Estimated by a model fitted to DFT

Calculations on vacancy-mediated phosphorus diffusion on the indium sublattice in bixbyite indium sesquioxide [Ia-3, No. 206] (charge state -1) with estimated r²SCAN yield a migration barrier of 2.71 eV.